- amorphous HfO2/crystalline IrNi interface, with 4.5 O/nm² at the interface: ML-r2SCAN meta-GGA (remark: a learned potential made the glass) unrelaxed Wad 1.91 J m⁻²
- BiIn3S4 in Cc, interstitial H: an ML model of the study of a defect (r²SCAN+rVV10, against HSE06's band edges) (remark: further charges may be stable) defect formation energy E_f (EF at midgap, most favorable chemical potentials) 0.49 eV
- amorphous Se69Sb31: an ML model of a learned potential ρ 5.13 g/cc
- β-AlIn0.25Ga0.75O3/β-Al1.25In0.5Ga0.25O3 interface, pseudomorphic on β-Al0.75Ga1.25O3(010): an ML model of a dielectric-dependent hybrid + SOC (remark: this method failed a lab check) conduction band offset Ec(β-Al1.25In0.5Ga0.25O3) − Ec(β-AlIn0.25Ga0.75O3) -0.28 eV